Properties predicted by machine learning for possibly hypothetical materials:

[ML-DFT (r2SCAN)] Pd8AlZn2 (C2/m): Drude plasma frequency = 4.50 eV
[ML-DFT (r2SCAN)] Cs3NaAl4Zn3In12Ga9 (R-3m): Drude plasma frequency = 3.35 eV
[ML-DFT (r2SCAN)] Zr4SiNi (P2/m): Drude plasma frequency = 2.78 eV
[ML-DFT (r2SCAN)] BaZrRhSb2 (P-62m): Drude plasma frequency = 2.55 eV
[ML-DFT (r2SCAN)] ordered CaInSi1.5Ge0.5Pd (R3m): Drude plasma frequency = 4.32 eV
[ML-DFT (r2SCAN)] Sm2Ir2Al (Immm): Drude plasma frequency = 3.74 eV
[ML-DFT (r2SCAN)] LaMg3Ag4Bi6Au27 (P4/mmm): Drude plasma frequency = 4.57 eV
[ML-DFT (r2SCAN)] SnLa5Se6 (C2/m): Drude plasma frequency = 2.35 eV
[ML-DFT (r2SCAN)] Hf3NbSn2C2 (P3m1): Drude plasma frequency = 4.82 eV
[ML-DFT (r2SCAN)] Mg4Rh3Pd (R-3m): Drude plasma frequency = 5.93 eV
[ML-DFT (r2SCAN)] La2In4Pd9Au2 (R3m): Drude plasma frequency = 3.63 eV
[ML-DFT (r2SCAN)] Hf5TaRh4 (P4/mmm): Drude plasma frequency = 4.66 eV
[ML-DFT (r2SCAN)] Ca2Ag3AlNd4 (P-4m2): Drude plasma frequency = 2.43 eV
[ML-DFT (r2SCAN)] ScTiZn (I4/mmm): Drude plasma frequency = 2.68 eV
[ML-DFT (r2SCAN)] Fe2IrPt (P4/mmm): Drude plasma frequency = 4.09 eV
[ML-DFT (r2SCAN)] Hf2FeCo5B2 (P1): Drude plasma frequency = 1.96 eV